crystal; symmetry; theory; Q_LSP (−ε′/ε″) at 633 nm
Pd2Si8In; C2/m; ML-r2SCAN meta-GGA; 0.0
AgAl4; Immm; ML-r2SCAN meta-GGA; 1.1
GeRu7O16; Immm; ML-r2SCAN meta-GGA; 0.1
SrNiPtIn2; P4/nmm; ML-r2SCAN meta-GGA; 0.7
Ir3In2S; Cmcm; ML-r2SCAN meta-GGA; 0.1
In4Pt5Sb4; R3m; ML-r2SCAN meta-GGA; 0.2
Nb2Te2Mo3; C2/m; ML-r2SCAN meta-GGA; 0.0
ZnAl2Ge2; P-3m1; ML-r2SCAN meta-GGA; 0.0
ScRu2C3; Cmcm; ML-r2SCAN meta-GGA; 0.0
Y8AlPdPt4Au2; C2; ML-r2SCAN meta-GGA; 0.4
Y2NiIr; P21/m; ML-r2SCAN meta-GGA; 0.1
CsC8Bi3; P21/m; ML-r2SCAN meta-GGA; 0.2